{"formula": "RbPbInCl6", "sg": "P-31c", "xc": "ML-r2SCAN+rVV10", "estimated electronic band gap [eV]": 4.1}
{"formula": "C6H20BGaO", "sg": "P-1", "xc": "ML-r2SCAN+rVV10", "estimated electronic band gap [eV]": 5.8}